Within ML-HSE06, triclinic O5Si2Ti in P1, No. 1 is found to have a predicted band gap of 1.7 eV.

Within ML-DD-RSH-CAM with spin-orbit coupling, Ta2VN5 in Pnma is found to have a predicted band gap of 1.6 eV.

Within ML-HSE06, tetragonal BiInNa2Te4 in I-4, No. 82 is found to have a predicted band gap of 1.8 eV.

tetragonal AlLi2O4Tl in I-42m, No. 121 was studied in ML-HSE06, where its predicted band gap equals 2.9 eV.

Within ML-HSE06, cubic BaO6Sr2W in Fm-3m, No. 225 is found to have a predicted band gap of 4.0 eV.

Within ML-HSE06, rhombohedral CsF6Te in R-3m, No. 166 is found to have a predicted band gap of 1.3 eV.

Within ML-HSE06, trigonal CoF6SrZn in P-31c, No. 163 is found to have a predicted band gap of 5.2 eV.

Within ML-HSE06, orthorhombic CoCuInS4 in Imma, No. 74 is found to have a predicted band gap of 0.0 eV.

Within ML-HSE06, tetragonal P3Pb4Rb10Te18U3 in P4/mmm, No. 123 is found to have a predicted band gap of 1.0 eV.

tetragonal CuNi3O4Pb4Se4 in P4/nmm, No. 129 was studied in ML-HSE06, where its predicted band gap equals 0.0 eV.

Within ML-HSE06, NiCo2Te4 in C2/m is found to have a predicted band gap of 0.0 eV.

monoclinic Ca3La2O6 in C2/m, No. 12 was studied in ML-HSE06, where its predicted band gap equals 4.8 eV.